LaY2Mg2Zr7Ir8 (space group R-3m) / ML-r2SCAN meta-GGA / formation energy from the elements: -0.8 eV/atom